Estimated by a model fitted to DFT

formula, method, remark, result
NdZn (110)/MgSc2S4 (110) interface, ML-predicted r²SCAN+rVV10, this method failed a lab check: work of separation, ideal work of separation (W_sep) 1.38 J m-2
TiAl (101)/tetragonal MoO2 (001) interface, ML-predicted r²SCAN+rVV10, -, ideal work of separation (W_sep) 3.23 J m-2
Zr3O (0001)/Bi2Se3 (0001) interface, ML-predicted r²SCAN+rVV10, this method failed a lab check: work of separation, ideal work of separation (W_sep) 2.62 J m-2
Y2BiO2 (001)/Ca3WO6 (010) interface, ML-predicted r²SCAN+rVV10, this method failed a lab check: work of separation, ideal work of separation (W_sep) 1.93 J m-2
Ni (111)/NdMg2 (100) interface, ML-predicted r²SCAN+rVV10, -, ideal work of separation (W_sep) 3.08 J m-2
HfW2 (110)/NiSi2 (110) interface, ML-predicted r²SCAN+rVV10, -, ideal work of separation (W_sep) 4.33 J m-2
Pa-3 PdSb2(110) on Fm-3m HgPo(100), ML-predicted r²SCAN+rVV10, -, ideal work of separation (W_sep) 0.98 J m-2
Na2S (111)/BiOI (001) interface, ML-predicted r²SCAN+rVV10, -, ideal work of separation (W_sep) 0.26 J m-2
Cs2SnCl6 (100)/PbSe (111) interface, ML-predicted r²SCAN+rVV10, -, ideal work of separation (W_sep) 0.29 J m-2
P-43m Cu3TaSe4(110) on F-43m ZnS(110), ML-predicted r²SCAN+rVV10, -, ideal work of separation (W_sep) 0.75 J m-2
MgAg (110)/MgGeP2 (110) interface, ML-predicted r²SCAN+rVV10, this method failed a lab check: work of separation, ideal work of separation (W_sep) 1.27 J m-2
bcc W (111)/ZnGeO3 (0001) interface, ML-predicted r²SCAN+rVV10, this method failed a lab check: work of separation, ideal work of separation (W_sep) 2.09 J m-2
IrSi (011)/Hf (10-11) interface, ML-predicted r²SCAN+rVV10, -, ideal work of separation (W_sep) 4.46 J m-2
Pm-3m ZrRh3(110) on Pm-3m TiRe(100), ML-predicted r²SCAN+rVV10, -, ideal work of separation (W_sep) 5.42 J m-2
Ti (0001)/WB2 (10-12) interface, ML-predicted r²SCAN+rVV10, -, ideal work of separation (W_sep) 5.98 J m-2
Ar (110)/TlInS2 (10-12) interface, ML-predicted r²SCAN+rVV10, -, ideal work of separation (W_sep) 0.15 J m-2
Hf3Al3C5 (0001)/BaNiO3 (10-10) interface, ML-predicted r²SCAN+rVV10, this method failed a lab check: work of separation, ideal work of separation (W_sep) 2.94 J m-2
Ta (100)/AuZn (111) interface, ML-predicted r²SCAN+rVV10, -, ideal work of separation (W_sep) 3.57 J m-2
Mo (110)/FeNi3 (110) interface, ML-predicted r²SCAN+rVV10, -, ideal work of separation (W_sep) 5.32 J m-2
YCo5 (0001)/GeSb2Te4 (0001) interface, ML-predicted r²SCAN+rVV10, this method failed a lab check: work of separation, ideal work of separation (W_sep) 1.61 J m-2
AlF3 (01-12)/MgTa2O6 (101) interface, ML-predicted r²SCAN+rVV10, -, ideal work of separation (W_sep) 1.73 J m-2
Pm-3m TmMg(100) on Cmcm InPO4(011), ML-predicted r²SCAN+rVV10, this method failed a lab check: work of separation, ideal work of separation (W_sep) 3.75 J m-2
BaZnOS (001)/BiCuS2 (001) interface, ML-predicted r²SCAN+rVV10, -, ideal work of separation (W_sep) 0.67 J m-2
MgAu (110)/hexagonal GaN (10-10) interface, ML-predicted r²SCAN+rVV10, this method failed a lab check: work of separation, ideal work of separation (W_sep) 1.54 J m-2
Rb2Se (110)/Sr2NBr (10-14) interface, ML-predicted r²SCAN+rVV10, -, ideal work of separation (W_sep) 0.39 J m-2
P-6m2 MoP(10-11) on I4/mmm HfH2(101), ML-predicted r²SCAN+rVV10, -, ideal work of separation (W_sep) 3.25 J m-2
FeRh (110)/As2O5 (100) interface, ML-predicted r²SCAN+rVV10, this method failed a lab check: work of separation, ideal work of separation (W_sep) 2.8 J m-2
K (110) on top of TiSi2 (001) (C49 type), ML-predicted r²SCAN+rVV10, "this method has passed no lab check, and failed one on pairs that react", separation work 0.8 J m-2
B13C2 (0001)/KLaTe2 (0001) interface, ML-predicted r²SCAN+rVV10, this method failed a lab check: work of separation, ideal work of separation (W_sep) 0.4 J m-2
Pm-3m TmIn3(110) on Pnma LaCrO3(001), ML-predicted r²SCAN+rVV10, this method failed a lab check: work of separation, ideal work of separation (W_sep) 1.73 J m-2
LaRh (010)/NiSb2 (110) interface, ML-predicted r²SCAN+rVV10, -, ideal work of separation (W_sep) 2.51 J m-2
hexagonal C (0001)/TaN (11-20) [P-62m] interface, ML-predicted r²SCAN+rVV10, -, ideal work of separation (W_sep) 0.45 J m-2